Rough figures, taken from calculations and perturbed at random.

The entry for migration of the Mg_Ga–V_Ga pair in β-Ga2O3 (C2/m, charge state -4) (remark: The guest and the vacancy have formal charges of one sign, so they may repel, and be kept together only by the definition) records the approximate DFT-r2SCAN migration barrier (along [0 1 0]) as 1.78 eV.
Within the approximate DFT-r2SCAN approximation, the migration barrier (in all three dimensions) for Be migration by the interstitial mechanism in LaAlO3 (R-3c, rhombohedral, charge +2) takes the value 0.9 eV.
Q: What is the approximate DFT-r2SCAN migration barrier (in all three dimensions) for migration of the Te_As–V_As pair in AlAs (charge state 0)? A: 2.23 eV.
If you need the migration barrier (in all three dimensions) for Ge interstitial migration in bixbyite O3Sc2 (Ia-3, charge state +4), approximate DFT-HSE06 gives 1.79 eV.
For the migration barrier (within the (0 0 1) plane) for Pt interstitial migration in GaN (charge state 0), the approximate DFT-HSE06 value is about 0.84 eV.
We report the approximate DFT-r2SCAN migration barrier (within the (0 0 1) plane) for Ge migration by the vacancy mechanism in La2O3 (P-3m1, hexagonal, on La's site, paired with a vacancy of La, charge -2) (remark: The lowest form's or the saddle's largest moves, in the smaller cell and then in HSE06, add up to over 0.8 Å, so HSE06's value is less sure) as 2.22 eV.
At the approximate DFT-r2SCAN level, the migration barrier (along [1 1 0]) for S migration by the interstitial mechanism in BeO (P63mc, wurtzite, charge +2) is 0.76 eV.
Density functional theory with approximate DFT-r2SCAN puts the migration barrier (within the (0 0 1) plane) for migration of the Ti_Zn–V_Zn pair in OZn (charge state 0) at 1.8 eV.
